Approximate values: calculated results with some random noise added.

Approximate HSE06 predicts the binding energy (positive if they attract) (between neutral defects) for Fe on Ga's site next to Mg on Ga's site in β-Ga2O3 (C2/m) to be about 0.82 eV.
Approximate HSE06 | the Ca_Hf–Ba_Hf pair in baddeleyite-type HfO2 (remark: the host may rearrange around Ba_Hf–Ca_Hf(0); the host may rearrange around Ba_Hf(0); the host may rearrange around Ca_Hf(0)) | binding energy (positive if they attract) (between neutral defects) | 1.63 eV
We report the approximate HSE06 binding energy (positive if they attract) (between neutral defects) for the O_i–P_Ge pair in Ge as 0.59 eV.
Going by approximate HSE06, the binding energy (positive if they attract) (between neutral defects) for the Sc_Hf–S_O pair in monoclinic HfO2 (P21/c, No. 14) (remark: a level of S_O–Sc_Hf may be missing) should be about 1.71 eV.
The approximate HSE06 functional places the binding energy (positive if they attract) (between neutral defects) for Sn on Si's site next to interstitial Na in α-quartz SiO2 (P3221) at 3.10 eV.
The approximate HSE06 prediction for the binding energy (positive if they attract) (between neutral defects) of As on Ge's site next to a vacancy of O in rutile GeO2 (P42/mnm) is about 1.60 eV.
This section concerns Ga on Si's site next to interstitial H in diamond cubic Si (Fd-3m), whose binding energy (positive if they attract) (between neutral defects) in approximate HSE06 is 1.74 eV.
Based on approximate HSE06, the binding energy (positive if they attract) (between neutral defects) for Ca on Hf's site next to Zr on Hf's site in monoclinic HfO2 (P21/c) (remark: the host may rearrange around Ca_Hf–Zr_Hf(0); the host may rearrange around Ca_Hf(0)) is estimated at about -0.12 eV.
For the Y_Hf–Ti_Hf pair in HfSiO4 (I41/amd, No. 141), we find the approximate HSE06 binding energy (positive if they attract) (between neutral defects) to be -0.22 eV.
The approximate HSE06 value of the binding energy (positive if they attract) (between neutral defects) for the Na_Zn–Ag_Zn pair in ZnO (remark: a level of Na_Zn may be missing) is about 0.66 eV.
